Machine-learning estimates, not calculations

Calculations on cubic YMg(100) on a tetragonal CuAu(110) substrate with ML-estimated r2SCAN+rVV10 yield a W_sep of 3.16 J/m2.
Calculations on molybdenum(110) on top of beryllium aluminate (100) with ML-estimated r2SCAN+rVV10 (remark: this method failed a lab check: a work of adhesion's change between two substrates) yield a W_sep of 1.91 J/m2.
Calculations on hexagonal tungsten carbide (10-11) on an orthorhombic ruthenium diboride (110) substrate with ML-estimated r2SCAN+rVV10 yield a W_sep of 4.9 J/m2.
Calculations on tetragonal indium(101) on a silica(001) (I-42d) substrate with ML-estimated r2SCAN+rVV10 (remark: this method failed a lab check: work of separation) yield a W_sep of 1.26 J/m2.
With ML-estimated r2SCAN+rVV10, we obtain for cubic V3Ge(100) on a cubic cesium hexachlorostannate (100) substrate (remark: this method failed a lab check: work of separation) a W_sep of 0.44 J/m2.
Calculations on Cmcm TaB(010) on I4/mmm SrGa4(112) with ML-estimated r2SCAN+rVV10 yield a W_sep of 3.71 J/m2.
With ML-estimated r2SCAN+rVV10, we obtain for CuPd(110) on Ta2O5(100) (B-type pentoxide structure) (remark: this method failed a lab check: a work of adhesion's change between two substrates) a W_sep of 1.08 J/m2.
Calculations on hexagonal tungsten carbide (10-11) on a hexagonal chromium aluminum carbide (0001) substrate with ML-estimated r2SCAN+rVV10 yield a W_sep of 5.22 J/m2.